According to ML-PBEsol, Y5Ag4Ga (P4/mmm) has a bulk modulus B_0 of 74 GPa.
According to ML-r2SCAN, Ta4Ni2P3Pt2Rh6 (Amm2) has a bulk modulus B_0 of 253 GPa.
At the ML-r2SCAN level, CaZnGe2O6 (No. 146) shows a bulk modulus B_0 of 166 GPa.
At the ML-r2SCAN level, La3InGaO8 (No. 15) shows a bulk modulus B_0 of 127 GPa.
At the ML-r2SCAN level, Ca2SiO4 (No. 11) shows a bulk modulus B_0 of 86 GPa.
At the ML-r2SCAN level, MgAl6SiAs8 (No. 113) shows a bulk modulus B_0 of 73 GPa.
According to ML-r2SCAN, Ta3Al3ZnHgO14 (No. 2) has a bulk modulus B_0 of 197 GPa.
At the ML-r2SCAN+rVV10 level, ThZr2Tl2Te4Se3 (P21/m) shows a bulk modulus B_0 of 28.0 GPa.
According to ML-r2SCAN, Pt2As2N (No. 164) has a bulk modulus B_0 of 98 GPa.
According to ML-r2SCAN, MnIrSiO5 (Cmc21) has a bulk modulus B_0 of 158 GPa.
According to ML-r2SCAN, V4Al3C2 (No. 187) has a bulk modulus B_0 of 167 GPa.
At the ML-r2SCAN level, NaTi5V3Pt2N2 (P-6m2) shows a bulk modulus B_0 of 151 GPa.
According to ML-r2SCAN+rVV10, La3YBi4Se4 (No. 6) has a bulk modulus B_0 of 61 GPa.
According to ML-r2SCAN, DyHf2B6 (P6/mmm) has a bulk modulus B_0 of 225 GPa.
At the ML-r2SCAN+rVV10 level, CdBi2 (P-3m1) shows a bulk modulus B_0 of 45.9 GPa.
According to ML-r2SCAN, Ti5Pd6Al (Immm) has a bulk modulus B_0 of 162 GPa.